Rough figures, taken from calculations and perturbed at random

At the approximate HSE level, Zr on the Hf site adjacent to Ti on the Hf site (Zr_Hf–Ti_Hf) in monoclinic hafnium oxide shows a binding energy (positive if they attract) (Ti_Hf(0) + Zr_Hf(0) → Ti_Hf–Zr_Hf(0)) of 0.08 eV.